Neural-network predictions for real and hypothetical materials (not first-principles results).

formula; theory; interface energy [J/m²]
LaSi/6H-SiC(0001) Schottky contact; ML-r2SCAN; 1.82